Machine-learning estimates for real and hypothetical materials.

* crystalline Mo$_3$ZrN$_4$ electrode on a-Al$_2$O$_3$: ML-r²SCAN (remark: a learned potential made the glass) work of separation W$_{sep}$ without relaxation 1.65 J m⁻²
* B$_{0.7}$Te$_{0.18}$Al$_{0.12}$O$_{1.59}$ glass: ML-r²SCAN+rVV10 (remark: a learned potential made the glass) mass density ρ$_m$ 2.91 g cm⁻³
* Ba$_2$ZnO$_3$(001) [C2/c]/BeSiN$_2$(010) [Pna2$_1$] heterojunction: ML-r²SCAN+rVV10 with HSE06 band edges VBO (film − the substrate) -0.48 eV
* Cr$_{47}$C$_{48}$S (P-62m, #189), (10-11) slab: ML-r²SCAN+rVV10 surface energy 3.35 J m⁻²